Learned estimates of DFT results (not simulated directly):

- HoHfMgSn2Pd2 [R-3m]: ML-r2SCAN reflectivity at 450 nm 46 %
- rhombohedral Sc2VB5 [R-3m]: ML-r2SCAN magnetic moment per atom 0.00 μB per atom
- tetragonal Sr2Pd3Sn4Ga [P-4m2]: ML-r2SCAN reflectivity at 450 nm 43 %
- tetragonal Pd2ReGe2 [P4/mbm]: ML-r2SCAN optical absorption per unit volume of a small spherical particle in water between 700 and 1350 nm 4.7 μm²/μm³
- tetragonal cadmium diphosphide [I4_122], Si_P, in the growth that favours it most: ML-r2SCAN with HSE06 band edges (remark: further charges may be stable) formation energy in the +2 charge state with the Fermi level at the valence band maximum 2.0 eV
- La5Al15Si3Rh [Fmmm]: ML-r2SCAN energy of the lowest-lying plasmon 14 eV
- monoclinic Ti3TaMo [C2/m]: ML-r2SCAN B/G 2.9
- cubic Co20Pd3B6 [Fm-3m]: ML-r2SCAN magnetic moment per atom 1.07 μB per atom
- cubic Fe3H3MnNaO6 [P2_13]: ML-r2SCAN+U+rVV10 and HSE06 highest thickness coupling coefficient k_t² 0.4 %
- tetragonal lutetium niobate [I4_1/amd]: ML-HSE06 αe 9 Å³ per formula unit
- orthorhombic Ta6W5Ge [Immm]: ML-r2SCAN+rVV10 electronic density of states at the Fermi level N(EF) 0.53 per eV per atom
- hexagonal TiIr3 [P6_3/mmc]: ML-r2SCAN largest frequency gap in the phonon band structure 6 cm⁻¹
- tetragonal La2Mg3RuSi4 [P-4m2]: ML-r2SCAN ρ0 × λ 28 ×10⁻¹⁶ Ω m²
- triclinic RhGa4P4 [P1]: ML-r2SCAN specific isochoric heat capacity cv at T = 298 K 0.40 J g⁻¹ K⁻¹
- NiNb2O6 [Pbcn]: ML-r2SCAN magnetic polarization J 0.01 T
- LaIn3Te2S3 [R-3m]: ML-r2SCAN+rVV10 shifted to the HSE06 gap ordinary index no at 589 nm (E ⊥ c) 3.2